Estimates, from a fitted model

In LiO3Cl, ML-estimated elastic constant C44 is 12.7 GPa. Sample: Sr0.94Hg0.06Cl2. Known ML-estimated elastic constant C44: 16.1 gigapascals.